Rough figures, taken from calculations and perturbed at random.

For a Sc–N defect pair (Sc_Al–N_i) in w-AlN, the double donor level (2+/+) above E_v expected from approximate PBE0 is 0.6 eV.
We consider a B–vacancy defect pair (BC–VSi) in 4H-SiC (P63mc) (remark: B_C–v_Si(0) can rearrange into a lower defect; B_C–v_Si can rearrange into a lower defect), for which the approximate HSE06 transition level (3+/0) above E_v is 0.4 eV.
For a C–Ca defect pair (CO–CaHf) in monoclinic HfO2 (remark: the host may rearrange around C_O–Ca_Hf(+1)), the approximate PBE0 donor level (+/0) above E_v is 3.92 eV.
For B on C's site next to B on Si's site in 4H-SiC (P63mc), the approximate HSE06 double acceptor level (-/2-) above E_v is about 1.75 eV.
Applied to Al on Ga's site next to N on O's site in beta-Ga2O3 (C2/m) (remark: Al_Ga–N_O(+4) has rearranged away from the named sites; Al_Ga–N_O(+3) has rearranged away from the named sites; the host may rearrange around Al_Ga–N_O(+4)), approximate r2SCAN gives the transition level (4+/3+) above E_v as 0.02 eV.
Within the approximate PBE0 approximation, the double donor level (2+/+) above E_v for a Si–Y defect pair (SiHf–YHf) in ferroelectric orthorhombic HfO2 (remark: the host may rearrange around Si_Hf–Y_Hf(+1); the host may rearrange around Si_Hf–Y_Hf(+2)) takes the value about 0.9 eV.
The table lists the approximate HSE06 double acceptor level (-/2-) above E_v for a B–B defect pair (BC–BC) in beta-SiC as about 1.83 eV.
Density functional theory with approximate PBE0 puts the acceptor level (0/-) above E_v for a S–Ta defect pair (SO–TaHf) in monoclinic HfO2 (remark: a level of S_O–Ta_Hf may be missing) at 5.4 eV.
Next is a Si–O defect pair (Si_Hf–O_i) in ordered Hf0.5Zr0.5O2 (Pc, ordered alloy), where approximate PBE0 puts the transition level (2+/0) above E_v at about 1.66 eV.
The transition level (0/2-) above E_v obtained with approximate r2SCAN for a Na–H defect pair (Na_Mg–H_i) in periclase (MgO) is about 5.09 eV.
The value we adopt for the approximate r2SCAN transition level (+/-) above E_v of a N–Si defect pair (NO–SiHf) in o-HfO2 (Pca21) is about 1.45 eV.
